Learned estimates of DFT results for materials that may not exist:

With ML-r²SCAN, we obtain for trigonal Zn2Pt7 [P-31m, #162] an absorptive part of the interband relative permittivity at 0.75 eV of 77.

Calculations on monoclinic LaRuSi [P2_1/c, #14] with ML-r²SCAN yield an absorptive part of the interband relative permittivity at 0.75 eV of 30.

Calculations on hexagonal Nb3GaAl3Si2 [P-62m, #189] with ML-r²SCAN yield an absorptive part of the interband relative permittivity at 0.75 eV of 32.

Calculations on tetragonal Ni3P2 [P-4m2, #115] with ML-r²SCAN yield an absorptive part of the interband relative permittivity at 0.75 eV of 40.